These notes report only estimates from a machine-learned model of what the named methods would give, not calculations or measurements. Some random noise has been added.

Here the binding energy (positive if they attract) (between neutral defects) for Li_Be-Ti_Be in wurtzite beryllium oxide is given by surrogate HSE06 hybrid DFT as 7.03 eV.
With surrogate r2SCAN meta-GGA, the work of separation (relaxed, with the impurity staying on whichever surface gives the lower energy) for Mo(110)/ScB$_{2}$(10-11) with B at 1/3 monolayer coverage between film and substrate (remark: not checked against measurements) is about 4.0 J m-2.
For the E_bind for neutral pair from neutral constituents (energy released on pairing) for the (Br_Si + P_Si) complex in zincblende Si0.5Ge0.5 (ordered alloy), the surrogate HSE06 hybrid DFT value is 0.8 eV.
For a complex of interstitial molybdenum and interstitial palladium in 4H-silicon carbide (P6_3mc), we find the surrogate HSE06 hybrid DFT Eb (> 0 is attractive) for neutral defects to be 3.0 eV.
When Nb at an interstitial site at the interface between Re and SiGe(100) (remark: an idealized interface) is treated with surrogate r2SCAN meta-GGA, the interface segregation energy is -2.0 eV.
What does surrogate HSE06 hybrid DFT give for the pair binding energy for neutral pair from neutral constituents (energy released on pairing) of the Ba–Re complex (Ba_Mo–Re_Mo) in 2H-MoS2? 0.79 eV.
Within the surrogate r2SCAN meta-GGA approximation, the separation energy per unit area (after relaxation, impurity kept on the side that minimizes the energy) for corundum-structured In$_{2}$O$_{3}$(01-12) coated with Cu(111), with H at a dose of 1.3e15 cm^-2 at the boundary (remark: not checked against measurements) takes the value 0.85 J m-2.
Using surrogate HSE06 hybrid DFT, we find that the E_bind for neutral defects (energy cost of separating the pair) for Hf on Ge's site next to Mg on Ge's site in zinc-blende SiGe (F-43m, an ordered alloy) is 0.60 eV.
We report the surrogate r2SCAN meta-GGA interfacial dopant segregation energy for Ge at a site normally held by Si at the plane of contact between Hf$_{5}$Si$_{3}$ (Mn5Si3 type) and Si(111) (remark: an idealized interface) as -0.2 eV.
Within surrogate HSE06 hybrid DFT, the pair binding energy (isolated defects minus complex) for neutral pair from neutral constituents for a complex of Al in an interstitial position and Cu in an interstitial position in silicon comes to about 0.4 eV.
As for an overlayer of RuAl(110) on Sr-terminated SrHfO$_{3}$(101) with 9.0e14 F atoms per square centimetre at the buried interface (remark: not checked against measurements), the relaxed work of separation (cost per unit area of detaching the film, with the impurity on the more favourable face) with surrogate r2SCAN meta-GGA comes out at 1.17 J m-2.
With exchange and correlation described by surrogate r2SCAN meta-GGA, the interfacial segregation energy for a single Ru interstitial at the interface between TaC and Si(100) (remark: an idealized interface) is -2.6 eV.
Modelling CuPd(110) on IrO$_{2}$(100) with an amount of O equivalent to 0.38 ML between them (remark: this method has passed no lab check, and failed one on pairs that react) with surrogate r2SCAN+rVV10, one finds that the work of separation (relaxed separated slabs minus the joined interface, per unit area, with the impurity on its preferred side) is 2.1 J m-2.
